About these data: all values are estimated by a machine-learned model of the named method and are neither calculated nor measured. Some random noise has been added.

The value we adopt for the ML-estimated r2SCAN relaxed adhesion energy (work per area to split the interface, minimized over which surface keeps the impurity) of the interface between Sn(100) and Co-terminated CoSi(111) (FeSi structure) containing B at 6.8 atoms per nm² (remark: not checked against measurements) is 0.8 J m⁻².
For a layer of Sb(0001) on a substrate of YB₆(111) (calcium hexaboride structure) with Ti at 1.43 monolayer coverage sandwiched between them (remark: this method has passed no lab check, and failed one on pairs that react), ML-estimated r2SCAN+rVV10 gives the relaxed adhesion energy (work per area to split the interface, minimized over which surface keeps the impurity) as about 2.07 J m⁻².
[ML-estimated r2SCAN+rVV10] The relaxed work of separation for the CuPd(110)/VN(001) (rock salt structure) stack with 9.3 atoms/nm² of C between the layers (remark: this method has passed no lab check, and failed one on pairs that react) is 1.6 J m⁻².
In ML-estimated r2SCAN, the relaxed separation energy per unit area associated with Cd(0001) on Mo-terminated SrMoO₃(001) (cubic perovskite structure) with 0.17 ML of F between them (remark: not checked against measurements) is 0.4 J m⁻².
For an overlayer of Tl(0001) on TaSi₂(101̄1) (C40 structure) with B at a coverage of 0.86 ML at the buried interface (remark: not checked against measurements), ML-estimated r2SCAN gives the work of adhesion (energy per area to part the interface into relaxed surfaces, leaving the impurity where the energy is lower) as 0.86 J m⁻².
We consider Pt(001) on SrMoO₄(112) (scheelite structure) with N at a dose of 4.6e14 cm^-2 where the two meet (remark: this method failed a lab check: a work of adhesion's change between two substrates), for which the ML-estimated r2SCAN+rVV10 separation energy per unit area (after relaxation, impurity kept on the side that minimizes the energy) is 0.57 J m⁻².
